Estimates, from a fitted model

ML-estimated heat of formation [eV/atom]
Co23Pt6 is -0.07
Nb5Pd is -0.12
CaBr2O6 is -0.78
monoclinic Cr0.08Gd1.92S2O (P21/c) is -2.83
Al4Tl6OF16 is -2.94
Cu5Ta is 0.02
BaCs2F4 is -3.42
BaSc2S4 is -2.31
lutetium bromide is -2.12
KBaH3 (Pnma) is -0.49
Ba3BeCl10Rb2 is -2.59
cubic HgP3 (Pm-3n) is -0.03
Ir0.9Fe0.1O2 is -0.93
cubic Cr2La (Fd-3m) is 0.16
Cs0.95Rb0.05O1.87 is -1.01
Cd2Si is 0.02
Bi2Se2.5Te0.5 is -0.27
Ag2Te2Tl is -0.16
cesium tetrachloroaurate is -1.09
Cd4I3In2 is -0.38
HfAl0.6Zn2.4 is -0.35
PdWO4 is -1.66
monoclinic CoS4Tl2 (P21/c) is -0.36
FeI1.98Br0.02 is -0.41